Within ML-DFT (r2SCAN), tetragonal Sn$_{2}$Zn$_{3}$ (space group No. 139) is found to have a rigidity modulus of 17.6 GPa.
Within ML-hybrid DFT (HSE06), triclinic C$_{11}$H$_{12}$ZnRbN$_{2}$O$_{9}$P$_{2}$ (space group No. 2) is found to have a predicted band gap E$_{g}$ of 3.99 eV.
Interstitial H in trigonal Y$_{2}$Cd$_{5}$Se$_{6}$S$_{2}$ (space group No. 143) was studied in an ML model of the study of a defect (r2SCAN+rVV10, against HSE06's band edges) (remark: further charges may be stable), where its defect formation energy E$_{f}$ (E$_{F}$ at midgap, most favorable chemical potentials) equals 1.36 eV.
Ca2CoO3 (space group P-3m1) was studied in ML-DFT (r2SCAN), where its r2SCAN high-frequency relative permittivity equals 4.41.
rhombohedral ScNbNi$_{2}$Zn$_{2}$ (space group No. 160) was studied in ML-DFT (r2SCAN), where its bulk modulus K equals 138 GPa.
Within ML-r2SCAN+rVV10 with HSE06 band edges, interstitial H in tetragonal Bi$_{2}$OS$_{2}$ (space group No. 129) (remark: further charges may be stable) is found to have a (+/0) CTL above the VBM of 1.27 eV.
A (001)-oriented surface of monoclinic Bi$_{4}$O$_{5}$Br$_{2}$ (space group No. 4) was studied in ML-DFT (r2SCAN), where its ionization energy equals 6.87 eV.
Within ML-r2SCAN+rVV10, P4/mmm MnPt(001) on Fm-3m LaSb(100) (remark: this method failed a lab check) is found to have a work of interfacial separation of 2.22 J/m^2.
Within ML-RPBE, a (103)-oriented surface of orthorhombic NaSn$_{2}$S$_{3}$ (space group No. 71) is found to have a γ$_{surf}$ of 0.07 J/m^2.
trigonal GeSi$_{7}$O$_{16}$ (space group No. 152) was studied in ML-DFT (r2SCAN), where its orientation-averaged linear expansion coefficient α(300 K) equals 6.8 ppm/°C.
Within ML-DFT (r2SCAN), the HfSiO$_{4}$–AuBa interface (remark: a learned potential made the glass) is found to have an unrelaxed work of separation of 1.79 J/m^2.
cubic Sr$_{2}$SiO$_{4}$ (space group No. 227) was studied in ML-DFT (r2SCAN), where its predicted band gap E$_{g}$ equals 3.06 eV.
triclinic KSmHP$_{3}$O$_{10}$ (space group No. 2) was studied in ML-DFT (r2SCAN), where its static dielectric constant ε$_{0}$ equals 7.0.
A (100)-oriented surface of orthorhombic PtCoSi (space group No. 62) was studied in ML-DFT (r2SCAN), where its work function Φ equals 4.59 eV.
Within ML-r2SCAN+rVV10, a (02$\bar{2}$1)-oriented surface of rhombohedral NiAgZnBi$_{2}$ (space group No. 160) is found to have a γ$_{surf}$ of 0.78 J/m^2.
Within ML-r2SCAN+rVV10 with HSE06 band edges, a Ta$_{2}$B(101)/Pb$_{2}$ZrTiO$_{6}$(100) [perovskite (110)] stack (remark: this method failed a lab check) is found to have a Φ$_{Bn}$ of 0.86 eV.
Within ML-r2SCAN+rVV10, orthorhombic Zn$_{2}$AsN$_{3}$ (space group No. 36) is found to have a bulk modulus K of 176 GPa.
A (111)-oriented surface of monoclinic ScV$_{3}$O$_{9}$ (space group No. 11) was studied in ML-DFT (r2SCAN), where its ionization energy equals 7.99 eV.
Within ML-r2SCAN+rVV10, a film of ZrH$_{2}$(101) on PbBr$_{2}$(100), fit 4 (remark: this method failed a lab check) is found to have a work of interfacial separation of 0.68 J/m^2.
A Cl-for-O substitution in monoclinic P$_{2}$Te$_{2}$O$_{9}$ (space group No. 9) (under the most favorable growth conditions for the defect) was studied in ML-r2SCAN with HSE06 band edges (remark: further charges may be stable), where its defect formation energy at mid-gap equals 1.66 eV.
BAsO3 (space group P21/m) was studied in ML-hybrid DFT (HSE06), where its formation energy from the elements equals -1.77 eV atom⁻¹.
Within ML-DFT (r2SCAN), calcium in copper at 500 K is found to have a grain boundary segregation free energy of -1.39 eV.
Within ML-r2SCAN with hybrid band edges, B$_{0.6}$Si$_{0.4}$O$_{1.7}$ on top of 1L-WS$_{2}$ (remark: a learned potential made the glass; this method failed a lab check) is found to have a conduction band offset (barrier for electrons) of 3.25 eV.
trigonal HgP$_{4}$ (space group No. 164) was studied in ML-DFT (r2SCAN), where its Tr(κ$_{L}$)/3 of the isotopically pure material at room temperature (BTE, r2SCAN functional) equals 2.65 W m⁻¹ K⁻¹.
a CoSi(110)/SrNaP(10$\bar{1}$0) (P6$_{3}$/mmc) stack was studied in ML-r2SCAN+rVV10 with HSE06 band edges (remark: this method failed a lab check), where its Φ$_{Bn}$ equals 1.04 eV.
Pd2CuAl8 (space group P-1) was studied in ML-DFT (r2SCAN), where its free-carrier plasma frequency equals 5.31 eV.
Within ML-r2SCAN+rVV10 with HSE06 band edges, Be on Al's site in AlICl6 (space group P21) (remark: further charges may be stable) is found to have an acceptor ionization energy (0/-) of 1.62 eV.
2L 1T-TaSe$_{2}$ was studied in ML-r2SCAN+rVV10 (remark: this method failed a lab check), where its interlayer separation energy equals 0.359 J/m^2.
the Al$_{x}$Ga$_{1-x}$As (x = 0.5)/GaAs$_{1-x}$Sb$_{x}$ (x = 0.4375) heterojunction (substrate: GaAs(001)) was studied in ML-HSE06 + SOC (remark: this method failed a lab check), where its valence band offset E$_{v}$(first layer) − E$_{v}$(second layer) equals -0.90 eV.
Within ML-r2SCAN+rVV10, a-(TeO$_{2}$)$_{0.6}$(PbO)$_{0.4}$ (remark: a learned potential made the glass) is found to have a formation energy of -1.17 eV atom⁻¹.
Within ML-hybrid DFT (HSE06), a (112)-oriented surface of orthorhombic Gd$_{3}$O$_{4}$Br (space group No. 63) (from the bulk band edges) is found to have an ionization energy of 6.47 eV.
NbS/ZnO(10$\bar{1}$0) was studied in ML-r2SCAN with HSE06 band edges (remark: this method failed a lab check), where its Φ$_{Bn}$ equals 0.04 eV.